film of rhombohedral RhF3 (10-14) on rock-salt CdO (100), fit 2 by ML-r2SCAN+rVV10 => interfacial dipole 2.93 eV
Ag3CrSe4 (silver chromium selenide) in P-43m by ML-r2SCAN+rVV10 => volume magnetization μ_0M 0.063 T
Hf-Rh-Pt compound HfRhPt6 in P4/mmm by ML-r2SCAN => ρλ along the most favorable axis 9.1 ×10⁻¹⁶ Ω m²
Y2P4O13 in C2/c by ML-r2SCAN+rVV10 => atomisation energy per atom 6.10 eV atom⁻¹
Ba-Y-Pt compound Ba4Y3Pt in P4/mmm by ML-r2SCAN => imaginary part of the dielectric constant due to interband transitions at 1 eV 26.8
Be8Cu3In4N5 (beryllium copper indium nitride) in Immm by ML-r2SCAN => ħω_p (max) 5.23 eV
MgMn4RhN4 (magnesium manganese rhodium nitride) in P4_2/mmc by ML-r2SCAN => −ε′/ε″ (633 nm) 0.09
FeCrCl5 in C2/c by ML-HSE06 => birefringence 0.194